Estimates, from a fitted model

# ML-estimated forbidden gap [eV]; ML-estimated thermal conductivity κ [W/m·K]
TbEuAgGe3Se6 | 1.21 0.64
Cs₃Sb₁.₉₁Bi₀.₀₉Cl₉ | 2.89 0.37
Ba₃TiTe₃S₂ | 0.97 0.65
In₂Na₂Se₆Sn (space group Cc, No. 9) | 2.20 1.0
Sc₀.₃₂Ga₀.₆₈N | 3.63 13
Cs₂SrCr₂O₈ | 2.76 1.4
MnAsTe₀.₉₉S₀.₀₁ | 0.82 3.1
KTe₀.₉₇S₀.₀₃ | 1.29 0.78
cesium hexabromoselenate | 2.19 0.50
Nd2Ge2O7 | 4.87 2.2
B₂Te₃ | 1.58 6.7
CuAl₀.₃₇Ga₀.₆₃Te₂ | 1.50 4.0
Tl₂In₀.₄Ga₀.₆AlTe₄ | 1.12 0.40
AlCoO₃ | 2.43 11
MgPd₂(AsO₅)₂ | 1.97 6.7
Sr3Zn0.25Cu0.75Ta2O9 | 2.84 2.2